Machine-learning estimates (not calculations):

amorphous Ge12As15Se59Te14 by ML-DFT-r2SCAN (remark: a learned potential made the glass) => static k value 11.4
Si₀.₆₇Y₀.₃₃O₀.₉₇₆N₀.₅₇₃ glass by ML-DFT-r2SCAN (remark: a learned potential made the glass) => formation energy per atom (ΔEf) -2.47 eV atom⁻¹
body-centered cubic Pd, isolated Fe impurity by ML-DFT-r2SCAN => ΔH_sol (elemental solute reference) -0.78 eV
GaLa₂KSe₅ in I4/mcm, neutral vacancy on the Se sublattice (V_{Se}), Se-rich growth conditions by ML-DFT-r2SCAN => E_f 2.16 eV
Tl(0001)/layered boron nitride-structured BN(0001) by ML-r²SCAN+rVV10 with HSE06 band edges => n-type SBH 2.32 eV
Cu₃Mn in P6̄m2, (101̄1)-oriented surface by ML-DFT-PBEsol => surface formation energy 1.86 J m-2
Ga₃Dy₄IrLa₂ in P4̄m2 by ML-DFT-r2SCAN => formation enthalpy -0.62 eV atom⁻¹
Zr3Ta3C in Fd-3m by ML-DFT-r2SCAN => formation enthalpy -0.21 eV atom⁻¹
In0.1875Ga0.8125As0.5625P0.4375/Al0.6875Ga0.3125As on Ge(110) by ML-HSE06 + SOC (remark: this method failed a lab check) => conduction band discontinuity ΔEc (positive if higher in Al₀.₆₈₇₅Ga₀.₃₁₂₅As) 0.21 eV
Cu in P6₃/mmc, isolated Pt impurity by ML-DFT-r2SCAN => ΔH_sol (elemental solute reference) -0.53 eV
Fm3̄m NaF(100)/Fdd2 PtF₄(010) stack, lattice match 3 by ML-r²SCAN+rVV10 with HSE06 band edges => valence band discontinuity ΔEv (positive if higher in NaF) 0.72 eV
Zn₅Ba₅Se₂N₄O₄ in Cc by ML-r²SCAN+rVV10 => B0 71 GPa
Ni4Cr3O8F in P4/mmm by ML-r²SCAN+U => electron band mass 2.35 m_0
Ba₂HOBr in P3m1 by ML-r²SCAN+rVV10 => hole effective mass 6.3 m_0
As₃₂Sb₂₇Te₁₃Se₂₈ glass by ML-r²SCAN+rVV10 (remark: a learned potential made the glass) => elastic modulus 21.3 GPa
La2Si3O3N4 in P-421m, (101) surface by ML-DFT-r2SCAN => IP 4.46 eV